Rough figures, taken from calculations and perturbed at random

{"compound": "Hf0.5Zr0.5O2 in hafnia's polar orthorhombic form, with Hf and Zr in alternate (001) planes", "system": "interstitial O", "method": "approximate HSE06", "transition level above valence band (0/-2) [eV]": 2.33}
{"compound": "polar orthorhombic HfO2", "system": "Si in place of one Hf atom beside C in place of one O atom", "method": "approximate HSE06", "ε(+1/-2) − E_V [eV]": 3.63}